Estimates, from a fitted model

Columns: ML-estimated compression modulus [GPa]; ML-estimated formation enthalpy [eV per atom]; ML-estimated indentation hardness [gigapascals]; ML-estimated melting temperature [K]
YbBa (Fm-3m, no. 225): 12.9 -0.09 0.344 1049
Mg3Er2Si5Ni2Os4: 152 -0.58 9.0 1817
S0.93Te0.07: 10.9 -0.01 0.78 418
Na0.3K0.7GaSi2O6: 85 -2.84 9.8 1542
Sr4Cl5.9Br0.1O: 39.7 -2.95 1.04 1242
Li2N2: 47.1 -0.33 2.16 856
Sr5As4: 45.5 -1.25 2.41 1765
Fe0.9215Pt0.0485Te2: 87 -0.20 2.59 1272
AsI5: 9.0 -0.06 0.57 385
CuW0.98V0.02Se4 (P-1, no. 2): 30.0 -0.34 2.19 994
ZrMnSiRu2C: 203 -0.59 10.6 1867
CoYb2InGe2: 82 -0.64 4.80 1291
Pm-3m La0.2Ce0.8Sn3: 57 -0.60 1.19 1415
BaGd2Se4: 54 -2.21 2.31 1799
Al2Co3Si3: 172 -0.44 11.1 1562
Cs1.7K0.3O: 20.2 -1.23 1.10 767
ordered In0.5Al0.5 (R3m, no. 160): 54 0.03 0.72 587
SnTe2: 29.0 -0.21 0.92 842
Fe6Se: 121 -0.06 4.16 1434
EuY2BeO5: 145 -3.61 9.4 2156
Na3Hf2Ti3B3O16: 130 -3.04 8.9 1607
P13Ag4Bi3O36: 60 -2.03 4.71 978
Te2AuBr3: 19.0 -0.27 0.84 548
Rb5Ga3F14: 28.3 -3.07 1.33 965